Surrogate-model predictions

{"formula": "Re (0001) in contact with Bi2O3 (−101)", "xc": "surrogate r2SCAN+rVV10", "remark": "this method failed a lab check: a work of adhesion's change between two substrates", "work of separation [J/m²]": 1.59}
{"formula": "ErAs (100)/LaPt2 (100) junction", "xc": "surrogate r2SCAN+rVV10", "work of separation [J/m²]": 1.96}
{"formula": "RuO2 (101)/MgB4 (001) junction", "xc": "surrogate r2SCAN+rVV10", "remark": "this method failed a lab check: work of separation", "work of separation [J/m²]": 3.8}
{"formula": "In(101) on CaWO4(112) (scheelite structure)", "xc": "surrogate r2SCAN+rVV10", "remark": "this method failed a lab check: a work of adhesion's change between two substrates", "work of separation [J/m²]": 0.43}
{"formula": "Co2AlSi2 (0001)/Hf3AlN (021) junction", "xc": "surrogate r2SCAN+rVV10", "work of separation [J/m²]": 3.81}
{"formula": "Cu (001) in contact with NiSi (111)", "xc": "surrogate r2SCAN+rVV10", "remark": "this method has passed no lab check, and failed one on pairs that react", "work of separation [J/m²]": 3.09}
{"formula": "YbHg (111)/YbIn (111) junction", "xc": "surrogate r2SCAN+rVV10", "work of separation [J/m²]": 2.28}
{"formula": "K2Pt (110)/OsAl2 (101) junction", "xc": "surrogate r2SCAN+rVV10", "work of separation [J/m²]": 1.79}